| crystal | symmetry | case | theory | remark | result |
|---|---|---|---|---|---|
| Zr₅Ge₃C | P6₃/mcm, #193 | - | ML-r2SCAN | - | bulk modulus 141 GPa |
| In0.625Al0.375As0.625P0.375/AlAs0.5Sb0.5 on InAs(001) | - | - | ML-HSE06 with spin–orbit coupling | this method failed a lab check | conduction band lineup (second layer measured from the first layer) 0.45 eV |
| YAlCO | P1, #1 | - | ML-r²SCAN+rVV10 | - | predicted E_gap 1.50 eV |
| calcium monoselenide (CaSe) | Fm-3m, #225 | (100) face, from the bulk band edges | ML-r2SCAN | - | IP 4.96 eV |
| a-SiO₂/(Mg,Be)Ox/a-HfO₂ (Mg:Be = 75:25 in the interlayer) | - | - | ML-r2SCAN | a learned potential made the glass; this method failed a lab check; the HfO2 is largely crystalline | shift in threshold voltage -0.259 V |
| Zr6Pd2Au | I4/mmm | - | ML-HSE06 | - | predicted E_gap 0.00 eV |
| V₄Ga₂C | Pbam, #55 | (120) face | ML-r2SCAN | - | surface energy σ 2.41 J/m2 |
| InₓAl₁₋ₓSb (x = 0.5)/CdSe heterojunction (substrate: InAs₀.₆₈₇₅P₀.₃₁₂₅(110)) | - | - | ML-HSE06 with spin–orbit coupling | this method failed a lab check | valence band lineup (first layer measured from the second layer) 1.54 eV |
| Cu₄InGaO₇ | P6₃/mmc, #194 | (0001) face, from the bulk band edges | ML-r2SCAN | - | IP 5.27 eV |
| Rb₂GeF₄ | Cmcm, #63 | substitutional Te impurity at the Ge site (TeGe) | ML-DD-RSH-CAM | further charges may be stable | (0/+1) charge transition level above the VBM 2.91 eV |
| C₁₄H₆CoKN₂O₈ | I4₁/a, #88 | - | ML-r²SCAN+rVV10 | - | effective mass of electrons 12.4 m0 |
| GaAs₁₋ₓSbₓ (x = 0.5625)/InₓGa₁₋ₓSb (x = 0.0625) heterojunction (substrate: InAs(001)) | - | - | ML-HSE06 with spin–orbit coupling | this method failed a lab check | conduction band lineup (second layer measured from the first layer) 0.35 eV |
| a-SiO₂/(Eu,Nb)Ox/a-HfO₂ (Eu:Nb = 50:50 in the interlayer) | - | - | ML-r2SCAN | a learned potential made the glass; this method failed a lab check; the HfO2 is largely crystalline | shift in threshold voltage -0.236 V |
| Si₁₋ₓGeₓ (x = 0.15625)/Si₁₋ₓGeₓ (x = 0.1875) heterojunction (substrate: Si(001)) | - | - | ML-HSE06 with spin–orbit coupling | this method failed a lab check | conduction band lineup (second layer measured from the first layer) 0.01 eV |
| Ca5AgBi3 | P63/mcm | Ca migration by the vacancy mechanism, path: the easiest | ML-r²SCAN+rVV10 on a learned potential's paths | - | migration energy 0.71 eV |
| glassy B₂O₃–TiO₂–ZrO₂ (50.4 mol% B₂O₃, 33.1 mol% TiO₂, 16.5 mol% ZrO₂) | - | - | ML-r²SCAN+rVV10 | a learned potential made the glass | density (d) 2.82 g/cm3 |
| TiC(100)/single-layer WSSe (S side down) | - | - | ML-r²SCAN+rVV10 with HSE06 band edges | this method failed a lab check | electron barrier height 0.58 eV |
| SrSi on GaN(10-10) | - | - | ML-r²SCAN with HSE06 band edges | this method failed a lab check | electron barrier height 0.81 eV |
| a-SiO₂/(In,Sr)Ox/a-HfO₂ (In:Sr = 75:25 in the interlayer) | - | - | ML-r2SCAN | a learned potential made the glass; this method failed a lab check; the HfO2 is largely crystalline | shift in threshold voltage -0.513 V |
| a-SiO₂/(Li,Tb)Ox/a-HfO₂ (Li:Tb = 75:25 in the interlayer) | - | - | ML-r2SCAN | a learned potential made the glass; this method failed a lab check; the HfO2 is largely crystalline | shift in threshold voltage -0.766 V |
| tungsten(IV) selenide (WSe₂) | P2₁2₁2₁, #19 | substitutional Nb impurity at the W site (NbW) | ML-HSE06 | further charges may be stable | (−1/0) charge transition level above the VBM 0.15 eV |
| SnSb₄Te₉As₂Au₂ | R-3m, #166 | - | ML-r2SCAN | - | ε∞ 31.5 |
| Ba₂RhNbO₆ | Fm-3m, #225 | at T = 300 K | ML-r²SCAN+rVV10 | - | lattice thermal conductivity without isotope scattering 10.6 W/mK |
| LiMgN | Pnma | - | ML-r2SCAN | - | G-modulus 85 GPa |
| ScCu₃ | P-4m2, #115 | neutral vacant Cu site (VCu), in the copper-rich limit | ML-r2SCAN | - | ΔEf 0.81 eV |
| LaPtAgAl₅ | Imm2, #44 | - | ML-r2SCAN | - | heat of formation -0.64 eV atom⁻¹ |
| SmAl₅Si₃C₂ | Pnma, #62 | - | ML-r2SCAN | 4f levels left out | predicted E_gap 0.00 eV |
| Cu2Al2TeS3 | P-31m | Mg on Al's site | ML-HSE06 | further charges may be stable | (−1/0) charge transition level above the VBM 0.10 eV |
| Mo2Se3S4 | C2 | - | ML-HSE06 | - | predicted E_gap 1.82 eV |
| CH₂N₄ | P1, #1 | (1-10) face | ML-r2SCAN | - | IP 6.45 eV |
| Ti₃C₂Cl₂/single-layer PdSe₂ | - | - | ML-r²SCAN+rVV10 with HSE06 band edges | this method failed a lab check | electron barrier height 0.92 eV |
| amorphous Si32Sn4Te64 | - | - | ML-r²SCAN+rVV10 | a learned potential made the glass | Young modulus 18.1 GPa |